Estimates from a network trained on simulations for known or invented materials (not calculations).

Formula & Symmetry & Functional & Refractive index at 589 nm for light polarized along c \\
\hline
LaLiSe2 & R-3m & ML-r2SCAN+rVV10 shifted to the HSE06 gap & 2.64 \\
LiMgTa$_{2}$O$_{6}$F & #74 & ML-r2SCAN shifted to the HSE06 gap & 1.92 \\
Zn2TeAt2 & R-3m & ML-r2SCAN shifted to the HSE06 gap + spin-orbit coupling & 2.97 \\
Rb$_{2}$FeSe$_{2}$ & #72 & ML-r2SCAN shifted to the HSE06 gap & 2.31 \\